# Output of a DFT surrogate for possibly hypothetical materials (not calculations)

## V2BeSi3 (Imma, orthorhombic)
ML-r2SCAN meta-GGA results
predicted E_gap: 0.00 eV

## Gd2WO6 (Pmn21, orthorhombic), interstitial Gd, growth conditions most conducive to defect formation
ML-r2SCAN with HSE06 band edges results
remark: further charges may be stable
defect formation enthalpy with the Fermi energy at midgap: 0.40 eV

## Mn2GeO4 (Pbam, orthorhombic), (111) face, from the bulk band edges
ML-HSE06 hybrid DFT results
ionization potential: 5.23 eV

## amorphous Si0.63Hf0.22Y0.15O1.93
ML-r2SCAN with HSE06's shift results
remark: a learned potential made the glass; this method failed a lab check
predicted optical band gap (Tauc): 6.26 eV

## Sb3Mg/a-ZrO2
ML-r2SCAN meta-GGA results
remark: a learned potential made the glass; this method failed a lab check
Φm,eff: 3.92 eV

## Zr2Pd6P3 (P-62m, hexagonal), (10-12) face
ML-r2SCAN meta-GGA results
electron work function: 4.42 eV

## Ca3LaH8 (Pm-3m, cubic)
ML-r2SCAN meta-GGA results
incompressibility: 53 GPa

## monolayer WS2 on In(001)
ML-r2SCAN+rVV10 with HSE06 band edges results
remark: this method failed a lab check
n-type SBH: 0.48 eV